Output of a DFT surrogate for real and hypothetical materials:

We ran ML-DFT-r2SCAN on Sc4NiTi2Co [R-3m] and found that its unscreened plasma energy of free electrons is 2.55 eV.